Approximate values from a learned model for real and hypothetical materials (not first-principles results)

We ran ML-r2SCAN on hexagonal Sr2Li2Ga3N5 [P-6m2, hexagonal] and found that its hole Fröhlich parameter αh is 1.91.